Output of a DFT surrogate for known or invented materials (not simulated directly)

Mg$_2$SnGe$_3$PbO$_{10}$ (P2$_1$, No. 4); ML-DFT-HSE06; estimated band gap: 3.8 eV
CaLa$_2$Se$_3$ (Immm, No. 71); ML-DFT-HSE06; estimated band gap: 0.0 eV
LaDy3S6 (P21/m); an ML model of an optimally tuned hybrid with spin-orbit coupling (remark: 4f levels left out); estimated band gap: 2.2 eV
C$_{12}$H$_9$MnO$_3$S (P2$_1$/m, No. 11); ML-DFT-HSE06; estimated band gap: 3.7 eV